# Neural-network predictions (not first-principles results)

1. YMnTiO₅ (P1̄), temperature: 300 K: ML-r2SCAN+U isotopically pure lattice thermal conductivity 4 W/(m K)
2. Be₂Hf₇O₁₆ (Fm3̄m): ML-r2SCAN meta-GGA mean lattice thermal conductivity with one isotope of each element at 300 K by the Boltzmann equation in r2SCAN 5 W/(m K)
3. La₃Ti₂BS₂O₈ (C2/c), temperature: 300 K: ML-r2SCAN meta-GGA isotopically pure lattice thermal conductivity 2.4 W/(m K)
4. TeBr2 (P1), at 300 K: ML-r2SCAN+rVV10 isotopically pure lattice thermal conductivity 0.6 W/(m K)
5. KFeAs6O15 (C2), temperature: 300: ML-r2SCAN+rVV10 mean lattice thermal conductivity with one isotope of each element at 300 K by the Boltzmann equation in r2SCAN 1.1 W/(m K)
6. Bi₂Sb₂Te₃Se₃ (C2/c): ML-r2SCAN+rVV10 mean lattice thermal conductivity with one isotope of each element at 300 K by the Boltzmann equation in r2SCAN 1.3 W/(m K)
7. Zn₂Ge₂As₃P (Amm2), temperature: 300 K: ML-r2SCAN meta-GGA isotopically pure lattice thermal conductivity 22 W/(m K)
8. CaLaAgSe3 (P-4n2), at 300 K: ML-r2SCAN+rVV10 isotopically pure lattice thermal conductivity 1.0 W/(m K)